Rough figures, taken from calculations and perturbed at random

Task: estimate the approximate HSE06 result for the Ca_Hf-Sc_Hf complex in baddeleyite-type HfO2 (remark: the host may rearrange around Ca_Hf–Sc_Hf(0); the host may rearrange around Ca_Hf(0)).
Answer: binding energy (positive if they attract) (Ca_Hf(0) + Sc_Hf(0) → Ca_Hf–Sc_Hf(0)) 0.82 eV